Estimates, from a fitted model

Columns: ML-estimated band gap [electron-volts]; ML-estimated bulk modulus [GPa]
C2/m RbTl3S2: 1.47 17.3
GaAsO3: 4.23 51
Mn2SeO: 2.53 67
Ca0.9Sn0.1O: 5.11 110
Co0.25YRh0.75TeO6: 2.21 154
Mn6AsS5Br: 2.10 49.2
Cs3.4K0.6HgHSe4O0.5: 1.71 16.1
Gd0.15BiGa0.85TeO6: 3.55 144
Cs2BBr6: 3.48 8.9
InAs0.12P0.88: 1.23 67
ScNb2NO5: 2.52 197
VH0.01O2F0.99: 2.28 32.1
Mg0.94Sr0.06P6 (Pm-3m, #221): 1.41 48.2
Fe2WO4: 1.53 151
Cd1.15In1.7Si0.135Ge0.015O4: 3.24 156
As4Hg9S15: 2.20 29.4
Cs2P3Te6: 1.30 13.1
LaScS3: 2.20 79
Sr0.99La0.01Gd12O19: 5.64 138
SiSbS3 (R-3, #148): 1.86 24.5
Sc4Sb3S10: 1.47 44.1
Cs2Sc6SnTe12: 0.49 26.1
K2Mg0.04SnHg0.96Se4: 2.09 20.5
Ni0.25Zn0.75OP0.02: 3.41 164